# Learned estimates of DFT results for real and hypothetical materials

compound & symmetry & functional & heat of formation [eV atom⁻¹] \\
\hline
intermetallic ZrNi$_6$Al$_6$ & Immm, no. 71 & ML-r2SCAN meta-GGA & -0.61 \\
Rb3AuSe2 & R-3c & ML-r2SCAN+rVV10 & -1.09 \\
Ta12Nb8P5O40 & R3m & ML-r2SCAN meta-GGA & -2.75 \\
Al1 Bi2 Ga1 In4 O12 & P1, no. 1 & ML-r2SCAN+rVV10 & -1.92 \\